Task: estimate the ML-r2SCAN with HSE06 band edges result for V_Al in Al11O15N [P1] (remark: further charges may be stable).
Answer: (+/0) donor level above the valence band 0.40 eV

Task: estimate the ML-r2SCAN with HSE06 band edges result for Br on S's site in MgMo3S4 [P-1] (remark: further charges may be stable).
Answer: (+/0) donor level above the valence band 1.70 eV